Output of a DFT surrogate for possibly hypothetical materials

With ML-PBEsol, we obtain for a LaTh6N9(0001) slab (P-31m, #162) an E_surf of 0.92 J m⁻².